# ML estimates for materials that may not exist (not simulated directly)

crystal; space group; method; electron effective mass [electron masses]
Se32H28Br2S8O2; No. 2; ML-r²SCAN+rVV10; 3.3
C2H9N4NaO3S; No. 2; ML-r²SCAN+rVV10; 5.3
Sr4Te6Mo3Se4; No. 176; ML-r²SCAN+rVV10; 2.17
BeCaKCl5; No. 15; ML-r²SCAN+rVV10; 0.53